According to ML-r²SCAN, LaAsO4 (#13) (temperature: 300) has a mean lattice thermal conductivity with one isotope of each element at 300 K by the Boltzmann equation in r2SCAN of 5.9 W/(m K).
At the ML-r2SCAN+rVV10 level, Ba2La2GaSb2As2 (#146) (T/K = 300) shows an isotopically pure lattice thermal conductivity of 1.40 W/(m K).